Estimates, from a fitted model

Columns: ML-estimated work function φ [eV]; ML-estimated Young modulus [GPa]; ML-estimated volume per atom [Å³]
Cl2O5 5.52, 18.0, 15.9
Co23I6 4.11, 90, 15.5
Sr3AsBr3 3.58, 49.7, 34
gallium tin nitride Ga0.98Sn1.02N2 4.60, 187, 13.7
intermetallic Sc0.98Y0.02 (P6_3/mmc) 3.45, 76, 25
cesium iron telluride CsFe2Te2 (I4/mmm) 2.19, 37.5, 29
intermetallic DySn0.08Bi1.68Pt0.74 (P4/nmm) 4.13, 79, 25
BaFe1.9Co0.1As2 3.18, 99, 20
CrNbS4 5.39, 78, 18.3
GaGe0.9Hf0.1Te 4.77, 57, 27
rubidium terbium chloride Rb3TbCl6 3.82, 19.8, 35
palladium iron oxide PdFeO2 4.81, 182, 11.3